Estimates for ideal, clean interfaces

film of MgAg (111) on LaCuOSe (102)
functional: estimated r2SCAN+rVV10
remark: this method failed a lab check: work of separation
work per unit area to separate the interface into two free surfaces: 1.1 J/m²

film of K$_{2}$Pt (110) on SiC (110) (F$\bar{4}$3m)
functional: estimated r2SCAN+rVV10
work per unit area to separate the interface into two free surfaces: 1.5 J/m²

Pm-3m SrHg(100) on I41/amd YSi2(101)
functional: estimated r2SCAN+rVV10
work per unit area to separate the interface into two free surfaces: 1.8 J/m²

film of ThNi$_{2}$ (0001) on SrTiO$_{3}$ (110)
functional: estimated r2SCAN+rVV10
remark: this method failed a lab check: work of separation
work per unit area to separate the interface into two free surfaces: 1.8 J/m²

film of Sn (110) on TiO$_{2}$ (110) (P4$_{2}$/mnm)
functional: estimated r2SCAN+rVV10
remark: this method failed a lab check: work of separation
work per unit area to separate the interface into two free surfaces: 0.7 J/m²

film of CuAl$_{2}$ (211) on FeAl$_{6}$ (001)
functional: estimated r2SCAN+rVV10
work per unit area to separate the interface into two free surfaces: 2.5 J/m²

film of Rb$_{2}$HgO$_{2}$ (001) on tetragonal BaTiO$_{3}$ (110)
functional: estimated r2SCAN+rVV10
work per unit area to separate the interface into two free surfaces: 0.3 J/m²

film of MgPd (100) on Cu$_{3}$NbSe$_{4}$ (100)
functional: estimated r2SCAN+rVV10
remark: this method failed a lab check: work of separation
work per unit area to separate the interface into two free surfaces: 1.4 J/m²